At the ML-r2SCAN+U level, Ca2FeGe4PdO12 (R-3) shows a Debye temperature of 440 K.

According to ML-r2SCAN+rVV10 with HSE06 band edges, Pna21 ZnCl2(100) on R-3c IrF3(10-14) has a conduction offset (film less substrate) of 0.42 eV.